* BeSiB₂₆C₃ in P4̄n2: ML-DFT (r2SCAN) shear modulus of elasticity 225 GPa